Task: estimate the ML-r²SCAN with HSE06 band edges result for Sc5Si3 deposited on Si (110), with segregated Au (remark: this method failed a lab check).
Answer: electron barrier 0.29 eV

Q: What does ML-r²SCAN with HSE06 band edges give for Co on GaN(0001) (remark: this method failed a lab check)?
A: The electron barrier is 1.45 eV.